# A fitted model's guesses (not simulated directly)

ML-r2SCAN with HSE06 band edges gives the YS–InGaAs2(001) interface (remark: this method failed a lab check) a Schottky barrier Φ_n of -0.05 eV.
ML-r2SCAN+rVV10 with HSE06 band edges predicts that 1L BiOBr contacted by Bi(0001) (remark: this method failed a lab check) has a Schottky barrier Φ_n of -0.30 eV.
ML-r2SCAN predicts that amorphous (HfO2)0.85(ZrO2)0.114(Al2O3)0.036 (remark: a learned potential made the glass) has a static relative permittivity ε_r of 19.2.
ML-r2SCAN gives V_{S}^{×} in Sc2GaS4 in Fd-3m (S-rich chemical potentials) a formation energy of 2.94 eV.
ML-r2SCAN gives TaMo3 in P4/mmm a predicted band-gap energy of 0.00 eV.
ML-r2SCAN gives the (1 2 -2) facet of Sr2PtAg in P21/m a vacuum work function of 2.76 eV.
ML-r2SCAN+rVV10 with HSE06 band edges predicts that a film of Ge3N4(10-10) [P31c] on SrTiO3(110) [Pm-3m] has a hole barrier from Ge3N4 into SrTiO3 of 1.45 eV.
ML-r2SCAN+rVV10 predicts that KErS2(0001) [R-3m] on a GaAs(110) [F-43m] substrate (remark: this method failed a lab check) has a work of separation of 0.23 J/m².